Estimates for ideal, clean interfaces

- Cu (100) covered by BaAg$_2$ (011): ML-r2SCAN+rVV10 separation work 1.87 J/m2
- PdCoO$_2$ (0001) covered by Ag (100): ML-r2SCAN+rVV10 separation work 3.23 J/m2
- AlTaO$_4$ (010) covered by V$_2$C (111): ML-r2SCAN+rVV10 (remark: this method failed a lab check: work of separation) separation work 2.2 J/m2
- Ta (110) covered by Gd$_2$BiO$_2$ (001): ML-r2SCAN+rVV10 separation work 2.96 J/m2
- Sn (100) covered by SrAg$_5$ (0001): ML-r2SCAN+rVV10 separation work 1.6 J/m2
- RbDyO$_2$ (10$\bar{1}$1) covered by Ho (10$\bar{1}$1): ML-r2SCAN+rVV10 (remark: this method failed a lab check: work of separation) separation work 1.47 J/m2
- LaSeF (0001) covered by rhombohedral InSe (0001): ML-r2SCAN+rVV10 separation work 0.33 J/m2
- hexagonal CdS (0001)B covered by Au (100): ML-r2SCAN+rVV10 (remark: this method failed a lab check: work of separation) separation work 1.01 J/m2
- AgCoO$_2$ (10$\bar{1}$0) covered by PdCoO$_2$ (01$\bar{1}$2): ML-r2SCAN+rVV10 (remark: this method failed a lab check: work of separation) separation work 1.76 J/m2
- AlN (10$\bar{1}$0) covered by Cu$_3$Al (100): ML-r2SCAN+rVV10 (remark: this method failed a lab check: work of separation) separation work 2.28 J/m2
- Ru$_7$B$_3$ (0001) covered by TiW (111) [bcc (111)]: ML-r2SCAN+rVV10 separation work 6.34 J/m2
- TiO$_2$ (112) [I4$_1$/amd] covered by MgSc$_2$S$_4$ (100): ML-r2SCAN+rVV10 separation work 1.1 J/m2
- Fd-3m ZrMo2(111) on Fm-3m Na2Se(111): ML-r2SCAN+rVV10 (remark: this method failed a lab check: work of separation) separation work 1.13 J/m2
- SnS$_2$ (0001) covered by AlInN$_2$ (010) [wurtzite (10-10)]: ML-r2SCAN+rVV10 separation work 0.53 J/m2
- ErMg (111) covered by Sc$_2$C (0001): ML-r2SCAN+rVV10 separation work 2.15 J/m2
- Fd-3m Ge(110) on Pa-3 MgTe2(110): ML-r2SCAN+rVV10 separation work 1.17 J/m2
- CuScO$_2$ (10$\bar{1}$0) covered by MoP (10$\bar{1}$1): ML-r2SCAN+rVV10 (remark: this method failed a lab check: work of separation) separation work 1.16 J/m2
- TiC (100) covered by Bi$_3$Se$_4$ (0001): ML-r2SCAN+rVV10 separation work 0.38 J/m2
- ZrTe$_5$ (021) covered by Ir (110): ML-r2SCAN+rVV10 separation work 2.53 J/m2
- Pd$_{13}$Te$_3$ (111) covered by Ta (111): ML-r2SCAN+rVV10 separation work 5.64 J/m2
- P63/mmc Cd(10-11) on Fm-3m Al(110): ML-r2SCAN+rVV10 separation work 1.39 J/m2
- I4/mcm Ta2Ni(211) on Fm-3m ScS(100): ML-r2SCAN+rVV10 separation work 2.4 J/m2
- SrF$_2$ (111) covered by BeTe (111)B: ML-r2SCAN+rVV10 separation work 0.69 J/m2
- W (110)/BaO-terminated BaSnO$_3$ (001): ML-r2SCAN+rVV10 (remark: this method failed a lab check: a work of adhesion's change between two substrates) ideal work of separation (W$_{sep}$) 1.22 J/m2